# Learned estimates of DFT results for materials that may not exist (not first-principles results)

formula, symmetry, system, functional, remark, result
"a-Ta2O5-TiO2-B2O3 (29.1 mol% TiO2 and 5.1 mol% B2O3, balance Ta2O5)", -, -, ML-r²SCAN+rVV10, a learned potential made the glass, formation energy -3.04 eV/atom
monolayer BiOCl on Mg(0001), -, -, ML-r²SCAN+rVV10 with HSE06 band edges, this method failed a lab check, electron barrier -0.46 eV
barium strontium oxide Ba5SrO6, "C2/m, monoclinic", (010) face, ML-DFT (r2SCAN), -, surface energy 0.63 J/m2
Si1−xGex (x = 0.40625)/Si1−xGex (x = 0.8125) heterostructure grown on Ge(001), -, -, ML-HSE06+SOC, this method failed a lab check, hole barrier from the first layer into the second -0.21 eV
Ta(110)/LaOCl(001) interface, -, -, ML-r²SCAN+rVV10, this method failed a lab check, work of separation 0.66 J/m²
amorphous SiO2/HfO2 with an oxide layer of 75% Tc and 25% Ga, -, -, ML-DFT (r2SCAN), a learned potential made the glass; this method failed a lab check; the HfO2 is largely crystalline, threshold shift -0.117 V
Os3Ti on amorphous HfO2, -, -, ML-DFT (r2SCAN), a learned potential made the glass, unrelaxed work of separation 3.09 J/m²
vanadium gold antimonide VAu4Sb3, "Cmmm, orthorhombic", -, ML-r²SCAN+rVV10, -, predicted band gap 0.00 eV
Co3 Nb1 Si9 V2 W6, "Cmmm, orthorhombic", -, ML-DFT (r2SCAN), -, predicted band gap 0.00 eV
Nb0.9Hf0.1O2.45 on an InGaP2 substrate, -, -, ML-r²SCAN with hybrid band edges, a learned potential made the glass; this method failed a lab check, electron barrier 0.66 eV
Br1 Cl3 Cs2 Pd1, "Pm, monoclinic", -, ML-hybrid DFT (HSE06), -, predicted band gap 3.04 eV
Ca3 Se1 Te2, "P-3m1, trigonal", -, ML-r²SCAN and r²SCAN+rVV10, -, static dielectric constant 11.2
Si0.625Ge0.375/Si0.78125Ge0.21875 on Si0.25Ge0.75(110), -, -, ML-HSE06+SOC, this method failed a lab check, hole barrier from the first layer into the second 0.09 eV
Hg2SrZnS4, I-42m, "neutral Sr vacancy, Sr-rich", ML-DFT (r2SCAN), -, formation energy 6.45 eV
a-W0.75Al0.19La0.06O1.13N, -, -, ML-r²SCAN+rVV10, a learned potential made the glass, Young's modulus 107 GPa
Bi2O3(10-1)/NiO2Cl2(0001) (R-3m) heterostructure, -, -, ML-r²SCAN+rVV10 with HSE06 band edges, -, valence offset (film less substrate) 1.37 eV
K1 La1 Li1 O5 Ta1, "C2/m, monoclinic", -, ML-hybrid DFT (HSE06), -, predicted band gap 5.28 eV
barium yttrium niobium selenide Ba2YNbSe6, "C2, monoclinic", -, ML-DFT (r2SCAN), -, electronic permittivity 9.9
monolayer HfSe2 on Au(100), -, -, ML-r²SCAN+rVV10, -, unrelaxed work of separation 0.66 J/m²
C10H2N4O8Ca3, C2/c, -, ML-r²SCAN+rVV10, -, hole mass 10.8 m_e
Nb12MoSn3 intermetallic, "Pmmm, orthorhombic", -, ML-DFT (r2SCAN), -, plasma frequency 2.57 eV
thallium niobium molybdenum telluride TlNbMo2Te6, "P-62m, hexagonal", "neutral tellurium-site vacancy (V_Te), Te-rich", ML-DFT (r2SCAN), -, formation energy 2.46 eV
Y4Co18NiOs, Imm2, -, ML-DFT (r2SCAN), -, shear modulus 53 GPa
C3H14Cl5N, "Cc, monoclinic", -, ML-r²SCAN+rVV10, -, mean lattice thermal conductivity with one isotope of each element at 300 K by the Boltzmann equation in r2SCAN 0.83 W/(m K)